Rough figures, taken from calculations and perturbed at random

Task: estimate the approximate HSE06 result for Ba on the Hf site paired with Sn in place of one Hf atom in monoclinic HfO2 (remark: some electrons of Ba_Hf–Sn_Hf(-4) may be the host's own; the host may rearrange around Ba_Hf–Sn_Hf(-4)).
Answer: pair binding energy for a Fermi level at the conduction band's bottom -0.43 eV

Task: estimate the approximate HSE06 result for a H interstitial beside substitutional Mg on the Hf sublattice in HfZrO4 (space group Pc) (an ordered alloy) (remark: the host may rearrange around Mg_Hf–H_i(+2); a lower state of Mg_Hf–H_i(+2) may be missing; the host may rearrange around Mg_Hf(+1); a lower state of Mg_Hf(+1) may be missing).
Answer: fixed-charge binding energy (q = +2) 0.41 eV

Q: What does approximate HSE06 give for Ti occupying one Zr site immediately neighbouring the Sc_Zr substitutional defect in monoclinic ZrO2?
A: The binding energy associated with Sc_Zr(0) + Ti_Zr(0) → Sc_Zr–Ti_Zr(0) is 0.02 eV.

Q: What does approximate HSE06 give for Al on Si's site next to interstitial F in 4H-SiC?
A: The binding energy (attraction positive) for Al_Si(-1) + F_i(+1) → Al_Si–F_i(0) is 1.56 eV.

Q: What does approximate HSE06 give for a complex of the C-on-Si substitution and the H_i defect at nearest-neighbour separation in diamond cubic Si?
A: The defect-pair binding energy for C_Si(0) + H_i(-1) → C_Si–H_i(-1) is 1.11 eV.